Machine-learning estimates, not calculations

LiZnN(100) [F-43m]/Ag2BaSnS4(001) [I222] interface
functional: estimated r²SCAN+rVV10
ideal work of separation (W_sep): 1.02 J m⁻²

PbSe(110) [Fm-3m]/MgSc2S4(110) [Fd-3m] interface
functional: estimated r²SCAN+rVV10
ideal work of separation (W_sep): 0.63 J m⁻²

Sb(01-15) [R-3m]/W2C(010) [Pbcn] interface
functional: estimated r²SCAN+rVV10
ideal work of separation (W_sep): 2.53 J m⁻²

Fd-3m LaNi2(100) on P-3m1 La2O2S(0001)
functional: estimated r²SCAN+rVV10
remark: this method failed a lab check: work of separation
ideal work of separation (W_sep): 1.3 J m⁻²

Zr(0001) [P63/mmc]/HoTl(100) [Pm-3m] interface
functional: estimated r²SCAN+rVV10
ideal work of separation (W_sep): 2.91 J m⁻²

P63/mmc Ti2InN(0001) on P6/mmm SrAg5(0001)
functional: estimated r²SCAN+rVV10
ideal work of separation (W_sep): 3.05 J m⁻²

Ti(0001)/MgF2(101) (rutile type)
functional: estimated r²SCAN+rVV10
remark: this method failed a lab check: a work of adhesion's change between two substrates
separation work: 1.16 J m⁻²

P-3m1 La2O2S(0001) on I222 Ag2BaSnS4(010)
functional: estimated r²SCAN+rVV10
ideal work of separation (W_sep): 0.42 J m⁻²

Tc(10-11) [P63/mmc]/TcP3(100) [Pnma] interface
functional: estimated r²SCAN+rVV10
remark: this method failed a lab check: work of separation
ideal work of separation (W_sep): 4.12 J m⁻²

YPt2(100) [Fd-3m]/CuCl(100) [F-43m] interface
functional: estimated r²SCAN+rVV10
remark: this method failed a lab check: work of separation
ideal work of separation (W_sep): 2.73 J m⁻²

ThTe(100) [Pm-3m]/BaHCl(001) [P4/nmm] interface
functional: estimated r²SCAN+rVV10
remark: this method failed a lab check: work of separation
ideal work of separation (W_sep): 0.54 J m⁻²

BaSnO3(110) [Pm-3m]/MgTe2O5(001) [Pbcn] interface
functional: estimated r²SCAN+rVV10
ideal work of separation (W_sep): 0.58 J m⁻²

Ti2C(100) [Fd-3m]/Ti(0001) [P63/mmc] interface
functional: estimated r²SCAN+rVV10
ideal work of separation (W_sep): 3.76 J m⁻²

In(101)/Si2N2O(110) (sinoite type)
functional: estimated r²SCAN+rVV10
remark: this method failed its lab check
separation work: 1.11 J m⁻²

Pm-3m SrTiO3(110) on R-3m CsICl2(01-12)
functional: estimated r²SCAN+rVV10
ideal work of separation (W_sep): 0.42 J m⁻²

P63/mmc Os(10-10) on P63/mmc Sr(0001)
functional: estimated r²SCAN+rVV10
ideal work of separation (W_sep): 2.83 J m⁻²

TiAl(110) [P4/mmm]/ZnS(10-10) [P63mc] interface
functional: estimated r²SCAN+rVV10
remark: this method failed a lab check: work of separation
ideal work of separation (W_sep): 1.41 J m⁻²

I-42m Cu2CdGeTe4(001) on Fm-3m KCl(110)
functional: estimated r²SCAN+rVV10
ideal work of separation (W_sep): 0.34 J m⁻²

MgB2(0001) [P6/mmm]/YSe(100) [Fm-3m] interface
functional: estimated r²SCAN+rVV10
ideal work of separation (W_sep): 2.83 J m⁻²

Ta2B(001) [I4/mcm]/CsCl(100) [Pm-3m] interface
functional: estimated r²SCAN+rVV10
remark: this method failed a lab check: work of separation
ideal work of separation (W_sep): 0.88 J m⁻²

P-3m1 Nd2O2S(0001) on Immm K2PtS2(011)
functional: estimated r²SCAN+rVV10
ideal work of separation (W_sep): 0.52 J m⁻²

TaMoN(001) [P4/nmm]/LaSn3(100) [Pm-3m] interface
functional: estimated r²SCAN+rVV10
ideal work of separation (W_sep): 1.44 J m⁻²

Pm-3m ScPt(111) on Fm-3m ZrO2(111)
functional: estimated r²SCAN+rVV10
remark: this method failed a lab check: work of separation
ideal work of separation (W_sep): 1.42 J m⁻²

CaSe(100) [Fm-3m]/K2PdCl6(100) [Fm-3m] interface
functional: estimated r²SCAN+rVV10
ideal work of separation (W_sep): 0.25 J m⁻²

MgI2(0001) [P-3m1]/RuGa2(001) [Fddd] interface
functional: estimated r²SCAN+rVV10
ideal work of separation (W_sep): 0.37 J m⁻²

LaRh(010) [Cmcm]/Yb(100) [Fm-3m] interface
functional: estimated r²SCAN+rVV10
ideal work of separation (W_sep): 1.45 J m⁻²

LiTl(100) [Pm-3m]/Ag2BaGeS4(001) [I-42m] interface
functional: estimated r²SCAN+rVV10
remark: this method failed a lab check: work of separation
ideal work of separation (W_sep): 0.94 J m⁻²

Fd-3m LiZn(111) on P63/mmc Mg(0001)
functional: estimated r²SCAN+rVV10
ideal work of separation (W_sep): 1.06 J m⁻²

Ba(110)/WO2(100) (tugarinovite type)
functional: estimated r²SCAN+rVV10
remark: this method has passed no lab check, and failed one on pairs that react
separation work: 1.63 J m⁻²

PtSn2(111) [Fm-3m]/InGaP2(001) [P-4m2] [zincblende (100)] interface
functional: estimated r²SCAN+rVV10
remark: this method failed a lab check: work of separation
ideal work of separation (W_sep): 1.1 J m⁻²

Ir(001)/Ti5Si3(10−10) (Mn5Si3 type)
functional: estimated r²SCAN+rVV10
remark: this method has passed no lab check, and failed one on pairs that react
separation work: 5.72 J m⁻²

CuTe(001) [Pmmn]/GaS(0001) [P63/mmc] interface
functional: estimated r²SCAN+rVV10
remark: this method failed a lab check: work of separation
ideal work of separation (W_sep): 0.27 J m⁻²